Machine-learning estimates for real and hypothetical materials (not calculations)

When triclinic S₁₈H₁₄FN₃O₃ (space group No. 2) is calculated with ML-r²SCAN+rVV10, the conduction-band density-of-states effective mass is 5.4 mₑ.